| Crystal | Symmetry | Method | Result |
|---|---|---|---|
| YbMg₂Si₂ | P4/nmm | ML-r²SCAN | resistivity times mean free path 29.8 ×10⁻¹⁶ Ω m² |
| Y2Te2S | Cmc21 | ML-HSE06 | density 4.98 g/cm³ |
| Mg₈Sc₄Pd₃Au | P4̄m2 | ML-r²SCAN | states at Fermi level with spin-orbit coupling 0.563 per eV per atom |
| TiPt₂Tc₂Co | Cmmm | ML-r²SCAN | magnetisation 0.006 T |
| SnTe₂ | P1 | ML-r²SCAN+rVV10 and r²SCAN | largest shear d 57 pC/N |
| YMg₂SbO₆ | R3 | ML-r²SCAN | electronic polarisability 12.8 Å³ per formula unit |
| Ba₄Sr₂Zn₃AsP₂ | C2 | ML-r²SCAN+rVV10 | colour CIELAB (L*) 63.5 |
| Mg₁₅Co₄NiP₄O₃₀ | P4/mbm | ML-r²SCAN+U | magnetisation 0.006 T |